Estimates from a network trained on simulations for real and hypothetical materials (not first-principles results):

1. orthorhombic F₄ORuSr (Pbcm, orthorhombic): ML-r2SCAN meta-GGA Debye temperature from the mean phonon frequency 550 K
2. monoclinic VO(PO₄) (vanadyl phosphate) (C2/c, monoclinic): ML-r2SCAN meta-GGA Debye temperature from the mean phonon frequency 970 K